Predictions of a model fitted to DFT (not first-principles results).

Ta4BeFeB9 (space group P-4m2)
functional: ML-DFT (r2SCAN)
plasma frequency ω_p: 3.84 eV

CrIr5Mo4 (space group #123)
functional: ML-DFT (r2SCAN)
plasma frequency ω_p: 6.26 eV

Sc8NiRh9Pb3 (space group #12)
functional: ML-DFT (r2SCAN)
plasma frequency ω_p: 2.63 eV

SrCa3Zn4Sn4Pt8 (space group P21/m)
functional: ML-DFT (r2SCAN)
plasma frequency ω_p: 3.53 eV

Sn6TeAs2S9 (space group #191)
functional: ML-r²SCAN+rVV10
plasma frequency ω_p: 1.56 eV

Tb2YNi6Al7Si2 (space group #65)
functional: ML-DFT (r2SCAN)
plasma energy ħω_p (r2SCAN): 4.14 eV

Mn3Si12Sb4Ir4Os9 (space group #187)
functional: ML-DFT (r2SCAN)
plasma frequency ω_p: 2.40 eV

La3Au5 (space group #43)
functional: ML-DFT (r2SCAN)
plasma frequency ω_p: 2.62 eV

RbAl2Cu2 (space group P-62m)
functional: ML-r²SCAN, from the Fermi surface
directionally averaged Drude plasma energy: 4.62 eV

perovskite LaPdO3
functional: ML-r²SCAN+rVV10
plasma frequency ω_p: 2.53 eV

Pd2PtCo (space group #140)
functional: ML-DFT (r2SCAN)
plasma frequency ω_p: 5.71 eV

Ca2ErScZn2 (space group #217)
functional: ML-DFT (r2SCAN)
plasma frequency ω_p: 2.11 eV